Estimates for ideal, clean interfaces

Calculations on Pnnm OsP2(001) on F-43m CuCl(110) with surrogate r²SCAN+rVV10 yield a work of separation of 1.4 J/m².
With surrogate r²SCAN+rVV10, we obtain for the P6/mmm LaGa2(0001)/Fm-3m Ag(111) interface a work of separation of 2 J/m².
Calculations on R-3m NaLuS2(10-14) on Cmc21 Bi2SiO5(100) with surrogate r²SCAN+rVV10 yield a work of separation of 1.1 J/m².
With surrogate r²SCAN+rVV10, we obtain for the Fm-3m Co2MnSi(111)/R-3m KPrTe2(0001) interface (remark: this method failed a lab check: work of separation) a work of separation of 0.6 J/m².
With surrogate r²SCAN+rVV10, we obtain for the I4/mmm WSi2(110)/P42/mnm IrO2(100) interface a work of separation of 3.4 J/m².
With surrogate r²SCAN+rVV10, we obtain for Fd-3m YIr2(110) on F-43m CdSe(110) (remark: this method failed a lab check: work of separation) a work of separation of 2 J/m².
Calculations on the R32 Ni3Se2(10-11)/P-3m1 CaZn2P2(0001) interface with surrogate r²SCAN+rVV10 (remark: this method failed a lab check: work of separation) yield a work of separation of 0.6 J/m².
With surrogate r²SCAN+rVV10, we obtain for Pm-3m TmTl(110) on I4/mcm Nb5Ge3(211) a work of separation of 2.5 J/m².
With surrogate r²SCAN+rVV10, we obtain for Im-3m W(111) on Im-3m K(111) a work of separation of 1.3 J/m².
Calculations on the R-3m Bi2Se3(0001)/P4/ncc Sr3SiO5(101) interface with surrogate r²SCAN+rVV10 yield a work of separation of 0.6 J/m².
With surrogate r²SCAN+rVV10, we obtain for the Pm-3m CuAu3(100)/Pa-3 CuS2(100) interface a work of separation of 1.6 J/m².
Calculations on the R-3c Ga2O3(0001)/P-3m1 Sm2O2S(0001) interface with surrogate r²SCAN+rVV10 yield a work of separation of 1.3 J/m².